None of the values below was calculated or measured; each is a machine-learned estimate of what the named method would yield. Some random noise has been added.

For diamond-cubic Ge (Fd-3m) containing B at an interstitial site attached to a monovacancy with three B substituted in its first shell, surrogate DFT-HSE06 gives the capture energy (drop in energy on adding one neutral interstitial to the neutral cluster) as about 4.1 eV.
The surrogate DFT-HSE06 value of the binding energy of the complex (neutral defects, positive if bound) for the Fe_Ge–F_Si complex in zincblende SiGe (compositionally ordered alloy) is 1.8 eV.
Note on Sc (0001) on Ta-terminated Ta$_{2}$B (001) with C at a dose of 5.0e14 cm^-2 where the two meet (remark: not checked against measurements): work of separation with surrogate DFT-r2SCAN is about 3.1 J/m^2.
With the surrogate r2SCAN+rVV10 functional, the impurity-modified work of separation for the Au (111)-on-TaSi$_{2}$ (11$\bar{2}$1) interface carrying 3.5e14 atoms/cm² of B (remark: this method has passed no lab check, and failed one on pairs that react) works out to 2.7 J/m^2.
At the surrogate r2SCAN+rVV10 level, the work of separation (relaxed, with the impurity staying on whichever surface gives the lower energy) for the interface between Au (111) and ReO$_{3}$ (110) containing Zr at an areal density of 3.8 nm^-2 (remark: this method has passed no lab check, and failed one on pairs that react) is about 1.6 J/m^2.
Note on the As-on-Se substitution paired with the Au-on-W substitution at nearest-neighbour distance in WSe$_{2}$ monolayer: neutral-pair binding energy (positive when the pair is more stable than its separate neutral parts) with surrogate DFT-HSE06 is 1.0 eV.
For a nearest-neighbor $\mathrm{Co_{Ga}}$–$\mathrm{Zr_{i}}$ pair in gallium antimonide, surrogate DFT-HSE06 gives the complex binding energy for neutral pair from neutral constituents (positive = bound) as about 2.31 eV.
What does surrogate DFT-HSE06 give for the pairing energy (neutral defects, energy cost of separating the pair) of Ni$_\text{i}$–Au$_\text{B}$ in zinc-blende boron monoarsenide? about 2.16 eV.
